Estimates, from a fitted model

For each compound: ML-estimated transverse sound velocity [m/s]; ML-estimated formation energy [eV/atom]; ML-estimated thermal conductivity λ [W/(m K)]
Pd3Rh: 2328 0.04 70
OsGe (osmium germanide): 2219 -0.11 6.1
F2: 1382 -0.22 2.33
ZrReFe: 2623 -0.27 10.6
BaTiZn2Sb2 (barium titanium zinc antimonide): 2249 -0.64 1.41
LiCaGa0.95Fe0.05N2: 4394 -0.86 5.8
Ce4Ir3: 1485 -0.77 1.61
WN0.9604O0.0196: 3326 -0.28 34.2
CuCdAlSe3 (copper cadmium aluminum selenide): 2073 -0.75 1.42
SiMo2: 3799 -0.37 19.6
Ce3Si2 (cerium silicide): 2317 -0.74 1.42
RbNa3S2 (rubidium sodium sulfide): 2511 -1.29 2.50
orthorhombic As1.9P0.1O5 (P2_12_12_1): 3631 -1.42 7.7
SSbP: 1990 -0.19 2.74